# ML estimates for real and hypothetical materials (not first-principles results)

According to ML-G0W0 with spin-orbit coupling, LiBaN (space group Pnma) has a predicted bandgap energy of 1.4 eV.
At the ML model of a learned potential level, amorphous Al-Si-Ti-O (cation ratio Al:Si:Ti = 45:29:26) shows a specific mass of 2.9 g/cm^3.
According to ML-r²SCAN, Ca₅PrSn₃Pd₂ (space group R3̄m) has a G of 27 GPa.
At the ML-r2SCAN+rVV10 level, Mn₂CrTe₄ (space group Imma) shows a G of 20 GPa.